Estimates, from a fitted model

# ML-estimated atomic volume Ω [Å³]; ML-estimated total thermal conductivity [W/(m K)]; ML-estimated melting temperature [kelvin]; ML-estimated characteristic Debye temperature [kelvin]
C5 K4 O15 Sm2, 13.7, 1.40, 1200, 366
ScCu(CaO3)2 (R-3), 11.6, 4.02, 1800, 544
Cl15 La1 Si3, 29, 0.86, 410, 174
Al2Ge6H16C4N4O15, 10.3, 2.02, 760, 369
Fe1 Gd1 O7 Si2, 11.5, 4.05, 1700, 533
Rb2TiI6, 41, 0.451, 760, 109
RbFe2Mo2O10Na3, 14.8, 1.76, 1100, 321
Ca3 Li2 O9 Ta2, 12.4, 2.39, 1900, 445
As1 Be1 O4 Rb1, 14.4, 3.39, 1400, 394
Al3 Ca1 H1 I13 Li3, 36, 0.53, 550, 124
Ag1 Ce1 Sb1, 26, 1.41, 1500, 214
Cs2 F6 H8 Ti1, 14.0, 0.97, 450, 206
As3 Pr1 Zn3, 22, 2.23, 1400, 286
O6 Pt2 Rb3 Ti12, 15.1, 2.68, 1900, 361
Al1 I3 La3, 37, 2.10, 1300, 169
Cs4Ge3Se9Sr (R3), 34, 0.423, 980, 141